ML-r²SCAN+rVV10 and HSE06 gives CsBe2Se3 (space group Cmcm) a refractive index (RI) of 2.2.